Estimates, from a fitted model

ML-estimated longitudinal sound velocity [km s⁻¹]:
Ge0.6Si0.4C1.017B0.015: 9.3
Al0.99Ti2Pd0.01C: 8.5
Nb2AlN: 7.0
Dy0.95Y0.05: 3.05
H2PbO2: 2.65
MnSb0.23Sn0.77Co2: 5.5
MgGeSb2: 3.96
Ga4Fe2S2O15: 5.9
Mg2Si0.49Sn0.125Ge0.375Bi0.01: 6.4
F2: 2.49
MgZnSi0.39Sn0.6Bi0.01: 4.88
CoSi0.8C0.2: 7.3
Zn2H2CO5: 5.3
TiGa2O5 (space group Cmcm): 7.5
LuNi0.97Co0.03Sb: 4.47